Neural-network predictions for known or invented materials:

monolayer PtSe2 on Al(111); ML-r2SCAN+rVV10 with HSE06 band edges (remark: this method failed a lab check); electron barrier height 0.83 eV
PdBi2/ML PdSe2 junction; ML-r2SCAN+rVV10 with HSE06 band edges (remark: this method failed a lab check); electron barrier height 0.62 eV
Mo(110)/ML ZrS2 junction; ML-r2SCAN+rVV10 with HSE06 band edges (remark: this method failed a lab check); electron barrier height 0.55 eV
monolayer InSe on Cd(0001); ML-r2SCAN+rVV10 with HSE06 band edges (remark: this method failed a lab check); electron barrier height 0.05 eV
NiSi2(111)/ML GeSe junction; ML-r2SCAN+rVV10 with HSE06 band edges (remark: this method failed a lab check); electron barrier height 1.02 eV
NiSi2(110)/ML WSSe (S side down) junction; ML-r2SCAN+rVV10 with HSE06 band edges (remark: this method failed a lab check); electron barrier height 0.87 eV
Ti2CCl2/ML h-BN junction; ML-r2SCAN+rVV10 with HSE06 band edges (remark: this method failed a lab check); electron barrier height 3.68 eV
Ag(111)/ML h-BN junction; ML-r2SCAN+rVV10 with HSE06 band edges (remark: this method failed a lab check); electron barrier height 2.67 eV
CoSi2(111)/ML MoSSe (Se side down) junction; ML-r2SCAN+rVV10 with HSE06 band edges (remark: this method failed a lab check); electron barrier height 1.41 eV
PtTe2/ML SnS2 junction; ML-r2SCAN+rVV10 with HSE06 band edges (remark: this method failed a lab check); electron barrier height 0.22 eV
monolayer GeSe on Bi(01-12); ML-r2SCAN+rVV10 with HSE06 band edges (remark: this method failed a lab check); electron barrier height 1.00 eV
Ru(10-11)/ML PbI2 junction; ML-r2SCAN+rVV10 with HSE06 band edges (remark: this method failed a lab check); electron barrier height 0.38 eV